Machine-learning estimates, not calculations

Crystal & Functional & Remark & Work of interfacial separation [J/m²] \\
\hline
NiF₂(110) [P4₂/mnm]/Ba₂ZnBi₂(110) [Ibam] & ML-estimated r2SCAN+rVV10 & - & 0.78 \\
ThNi₂(0001) [P6/mmm]/Zr₂Se(010) [Pnnm] & ML-estimated r2SCAN+rVV10 & - & 3.49 \\
Ta₂N(11-2-1) [P-31m]/NdGaO₃(110) [Pnma] & ML-estimated r2SCAN+rVV10 & this method failed a lab check: work of separation & 2.43 \\
CdSe(11-20) [P6₃mc]/CuSbS₂(001) [Pnma] & ML-estimated r2SCAN+rVV10 & - & 0.27 \\
InGaP₂(001) [P-4m2] [zincblende (100)]/RbGeI₃(110) [Pm-3m] & ML-estimated r2SCAN+rVV10 & - & 0.27 \\
K(110) [Im-3m]/InSb(110) [F-43m] & ML-estimated r2SCAN+rVV10 & this method failed a lab check: work of separation & 0.79 \\
P-62m Pt2Ge(10-11) on Fm-3m Rh(110) & ML-estimated r2SCAN+rVV10 & - & 3.81 \\
Sm(0001) [P6₃/mmc]/Cs₂GeF₆(111) [Fm-3m] & ML-estimated r2SCAN+rVV10 & this method failed a lab check: work of separation & 0.35 \\